Estimates, from a fitted model

# ML-estimated stiffness coefficient C44 [GPa]; ML-estimated linear thermal expansivity [10⁻⁶/K]; ML-estimated Debye temperature [K]
Li6 O5 Pb1 61, 19.9, 516
Re₀.₇Ru₀.₃ 180, 6.1, 440
Mn₀.₄Ta₀.₆ 80, 8.3, 314
CuLiCl3 8, 24.9, 212
Ti(CrO4)2 (P213) 27, 7.3, 391
Ca2Zn0.2Ni0.8B2O6 44, 11.4, 572
RbIF6 8.0, 37.5, 174
Bi2 O7 Si2 47, 8.2, 362
O1 Rb7 1.5, 56.4, 72.1
Sb3Sn5FO12 29, 11.2, 307
Na3CdI5 6.8, 34.7, 124
Zn₁.₀₂Cu₀.₉₈ 90, 20.0, 287
Co3N 80, 12.5, 429
B12 C1 (Fm3̄m, No. 225) 200, 5.1, 1326
Os₀.₉Ni₀.₁ 240, 5.9, 449
Pr1 Ti2 18, 9.0, 217